Estimates, from a fitted model

For each compound: ML-estimated elastic constant C12 [gigapascals]; ML-estimated volume per atom [Å³]; ML-estimated thermal conductivity κ [W m⁻¹ K⁻¹]
N0.2Ti0.8C | 140 9.56 41.0
Ba6SiSn4S16 | 22.6 27.3 0.72
Lu3Co29Si4O10 | 129 11.17 5.1
KNaS0.75W0.25O4 | 24.5 14.72 1.22
Lu2O | 59 18.23 12.0
SiCu2O4 | 105 10.56 5.4
Au0.0025N0.9975 | 1.89 21.0 1.73
AlInO3 | 157 10.66 13.7
FeIr3 (Pm-3m, cubic) | 222 13.65 33.1
CrTiNbO6 | 162 10.79 3.29
Er2Zr2O7 | 105 12.96 1.89
ScIrAl5 | 60 16.79 32.3
O0.04C0.96 | 78 8.62 121
YbTaS4 | 21.8 21.5 1.95
Ti3C7 | 114 9.44 34.6
Ca3Mg4Fe2Cl3F15 | 43.4 14.01 2.00